Surrogate-model predictions

Pb (001) bonded to MgTiO3 (10−14) was studied in ML-estimated r2SCAN+rVV10 (remark: this method failed a lab check: a work of adhesion's change between two substrates), where its work of interfacial separation per unit area equals 0.41 J/m2.